Properties predicted by machine learning for known or invented materials (not first-principles results).

glassy Ge0.37S0.34Sn0.29
functional: ML-r²SCAN with HSE06's shift
remark: a learned potential made the glass; this method failed a lab check
predicted Tauc gap: 0.4 eV

glassy silicon-hydrogen (55 at.% Si and 45 at.% H, mass density 1.683 g cm⁻³)
functional: ML-r²SCAN+rVV10
remark: a learned potential made the glass
formation energy per atom (E_form): 0.2 eV/atom

Ra3CaO4 in C2/m
functional: ML-r²SCAN+U
predicted energy band gap: 2.5 eV

interface between ruthenium aluminide (110) and calcium fluoride (110) (fluorite type)
functional: ML-r²SCAN+rVV10
remark: this method failed a lab check
separation work: 0.6 J m-2

orthorhombic potassium peroxide (110) covered by cubic V3Sb (110)
functional: ML-r²SCAN+rVV10
remark: this method failed a lab check
ideal work of separation (W_sep): 3.6 J m-2

Y3O4Br in Cmcm, orthorhombic, magnesium substitutional on yttrium
functional: ML-hybrid DFT (HSE06)
remark: further charges may be stable
transition level ε(0/+1) measured from the VBM: 0.6 eV

Cd2NiO4 in C2/m, monoclinic
functional: ML-r²SCAN+U and HSE06
ε_inf: 6.7

TiSn3O8 in Immm, V on Sn's site
functional: ML-DD-RSH-CAM
remark: further charges may be stable
transition level ε(0/+1) measured from the VBM: 1.4 eV